Estimates for ideal, clean interfaces

CuPd (110) on an Y-terminated aluminium diboride-structured YB2 (0001) substrate
functional: surrogate r2SCAN+rVV10
remark: this method has passed no lab check, and failed one on pairs that react
work of separation (WoS): 3.64 J/m2

Fm-3m Pt (111) on a Pnma BaCu2Se2 (100) substrate
functional: surrogate r2SCAN+rVV10
remark: this method failed a lab check: work of separation
work of interfacial separation: 2.27 J/m2

Im-3m Ta (110) on a R-3m MgB9N (0001) substrate
functional: surrogate r2SCAN+rVV10
remark: this method failed a lab check: work of separation
work of interfacial separation: 3.88 J/m2

P6/mmm BaAg5 (10-10) on a Pnma Ir3Si4 (100) substrate
functional: surrogate r2SCAN+rVV10
work of interfacial separation: 2.03 J/m2

P4_2/mnm RuO2 (100) on a P2_1/c Pb2O3 (100) substrate
functional: surrogate r2SCAN+rVV10
remark: this method failed a lab check: work of separation
work of interfacial separation: 1.1 J/m2

P4/nmm AgLaOS (001) on a Pnma LaAsTe (001) substrate
functional: surrogate r2SCAN+rVV10
work of interfacial separation: 1.6 J/m2

Fd-3m Bi2Ir2O7 (110) on an Ama2 Sr2SnS4 (100) substrate
functional: surrogate r2SCAN+rVV10
remark: this method failed a lab check: work of separation
work of interfacial separation: 1.22 J/m2

Fd-3m ZnAl2S4 (110) on a R-3c AlF3 (11-20) substrate
functional: surrogate r2SCAN+rVV10
work of interfacial separation: 0.91 J/m2

Pmmn CuTe (001) on an I4_1/a CaMoO4 (101) substrate
functional: surrogate r2SCAN+rVV10
remark: this method failed a lab check: work of separation
work of interfacial separation: 0.3 J/m2

I4/mmm MoSi2 (101) on a Pnma Sr2Ge (001) substrate
functional: surrogate r2SCAN+rVV10
remark: this method failed a lab check: work of separation
work of interfacial separation: 1.79 J/m2

Fm-3m Li2Te (110) on a Pnnm InS (010) substrate
functional: surrogate r2SCAN+rVV10
work of interfacial separation: 0.68 J/m2

I4/mcm Cr5B3 (001) on a Fm-3m CaO (100) substrate
functional: surrogate r2SCAN+rVV10
remark: this method failed a lab check: work of separation
work of interfacial separation: 1.36 J/m2

Pm-3m TiIr3(110) on Pm-3m VIr3(100)
functional: surrogate r2SCAN+rVV10
work of interfacial separation: 6.01 J/m2

Pm-3m Ni3Si (110) on a P2/c InNbO4 (010) substrate
functional: surrogate r2SCAN+rVV10
remark: this method failed a lab check: work of separation
work of interfacial separation: 2.02 J/m2

Fd-3m ZrW2 (110) on a C2/c Nb2O5 (100) substrate
functional: surrogate r2SCAN+rVV10
remark: this method failed a lab check: work of separation
work of interfacial separation: 3.16 J/m2

P4/mbm V3B2 (201) on a P-6m2 TaN (10-11) substrate
functional: surrogate r2SCAN+rVV10
work of interfacial separation: 4.34 J/m2

CoAl (110) on an Y-terminated aluminium diboride-structured YB2 (11−21) substrate
functional: surrogate r2SCAN+rVV10
remark: this method has passed no lab check, and failed one on pairs that react
work of separation (WoS): 1.89 J/m2

Fm-3m Ac (100) on a F-43m GaSb (100) substrate
functional: surrogate r2SCAN+rVV10
remark: this method failed a lab check: work of separation
work of interfacial separation: 2.21 J/m2

Fm-3m ZrN (100) on a F-43m AlP (110) substrate
functional: surrogate r2SCAN+rVV10
remark: this method failed a lab check: work of separation
work of interfacial separation: 1.2 J/m2

I4/mcm W5Si3 (101) on a Pm-3m VIr3 (111) substrate
functional: surrogate r2SCAN+rVV10
work of interfacial separation: 5.1 J/m2

Pm-3m MgAg (100) on a R-3m YOF (0001) substrate
functional: surrogate r2SCAN+rVV10
remark: this method failed a lab check: work of separation
work of interfacial separation: 0.77 J/m2

Fm-3m Co2FeAl (110) on a P-6m2 NbN (10-12) substrate
functional: surrogate r2SCAN+rVV10
work of interfacial separation: 3.9 J/m2

R-3m Sb (0001) on a P6_3/m Si3N4 (0001) substrate
functional: surrogate r2SCAN+rVV10
remark: this method failed a lab check: work of separation
work of interfacial separation: 1.25 J/m2

P6_3/mmc V2GaC (0001) on a Fm-3m RbF (100) substrate
functional: surrogate r2SCAN+rVV10
remark: this method failed a lab check: work of separation
work of interfacial separation: 0.4 J/m2